Estimates, from a fitted model

Columns: ML-estimated bulk modulus B [GPa]; ML-estimated volume per atom [Å³]
Lu4S5Cl2: 51, 24.2
CaTb4Co2O10: 170, 12.03
Li2La2NiIrO7: 120, 11.77
PrRu4S12: 110, 17.17
PrV0.72Bi1.99Si0.15: 61, 27.3
LaIrO3: 184, 12.59
Co0.6384Ni2.4016Al0.88Ta0.08: 183, 11.53
BiO: 72, 17.99
Ni2Mo3C0.67N0.33: 331, 12.14
NdSbO4: 145, 13.46
tetragonal PrAl0.21Si1.79 (I41/amd): 83, 20.7
Al0.8Ir3.792Co2.528W0.88: 296, 13.17
tetragonal Cr2NbO8P (P42/mnm): 141, 10.82
Ni0.1Fe0.9: 146, 11.92
Pt2Rh: 276, 14.57
Ho2Se3: 60, 27.1
Ga7Se8.5S1.5: 45.5, 24.2
Ti5Mn3O13: 162, 11.42
Sr3EuFeO6: 116, 14.53
O4In: 69, 12.73
CdBi: 34.9, 30.1
Sc3Sn: 67, 23.1
C2/m NaRb3(RhO3)2: 43.4, 17.22
Yb(TaSb3)4: 93, 23.9
F3Li: 20.8, 10.80
C2Pt: 183, 11.32
Al2.52Pt1.48: 164, 16.21
Sn3Mn: 57, 21.8
Fm-3m ZrC0.7544B0.0656: 189, 14.08
Al(FeSi)2: 161, 12.37
Nb2Te2O11: 84, 12.56
H0.5V0.92As0.08O2: 115, 10.02